* YGdNa2Se4 (No. 147): ML-r²SCAN+rVV10 effective mass of electrons 0.91 m₀
* MnC2O6 (No. 14): ML-r²SCAN+U effective mass of electrons 2.73 m₀